Machine-learning estimates, not calculations

crystal  symmetry  case  method  remark  result
3C-SiC  F-43m, no. 216  pair made of a Ge-for-Si substitution and a C vacancy defect  ML-DFT-HSE06  shallow levels aren't counted  (2+/+) defect level above the top of the valence band 1.7 eV
monoclinic HfO2  P21/c  C on O's site next to P on Hf's site  ML-predicted DFT-HSE06  -  E<sub>b</sub> (neutral defects, energy released on pairing) 3.72 eV